La₂RuZnC (No. 123) / ML-r²SCAN / plasma frequency 3.89 eV